Machine-learning estimates, not calculations

C2/m Ni3Sn4(20-1)/I4_1/amd Sn(101) interface by ML-predicted r2SCAN+rVV10 -> work of separation per unit area 1.94 J/m^2
Fm-3m HfC(100) on P4/nmm WO3(001) by ML-predicted r2SCAN+rVV10 (remark: this method failed a lab check: work of separation) -> work of separation per unit area 1 J/m^2